Surrogate-model predictions

Crystal; Theory; Remark; Work of separation [J m-2]
I4/mmm Ba2SnO4(001) on F-43m BeSe(100); ML-r2SCAN+rVV10; -; 1.16
Os (10-10) deposited on CrSb (10-10); ML-r2SCAN+rVV10; -; 3.68
Sr2NI (0001) deposited on cubic HfO2 (111); ML-r2SCAN+rVV10; -; 0.19
I4/mmm Sr3Ti2O7(001) on R-3m CdCN2(01-12); ML-r2SCAN+rVV10; -; 0.58
A15 W (100) deposited on CaWO4 (001); ML-r2SCAN+rVV10; this method failed a lab check: work of separation; 2.09
NiS (11-20) deposited on La3TaO7 (001); ML-r2SCAN+rVV10; this method failed a lab check: work of separation; 1
I4/mmm SrO2(001) on R-3m BaNiF6(11-20); ML-r2SCAN+rVV10; -; 0.67
Ga (010) on FeSi-type RhSi (110); ML-r2SCAN+rVV10; this method has passed no lab check, and failed one on pairs that react; 2.14